Machine-learning estimates, not calculations

Q: What does surrogate HSE06 give for Li_Al–V_O in α-aluminum oxide [R-3c]?
A: The binding energy (positive if they attract) (Li_Al(-2) + v_O(0) → Li_Al–v_O(-2)) is 0.24 eV.

Q: What does surrogate HSE06 give for As_N–Te_N in wurtzite aluminum nitride [P63mc] (remark: shallow levels aren't counted)?
A: The transition level above valence band (+3/+2) is 0.66 eV.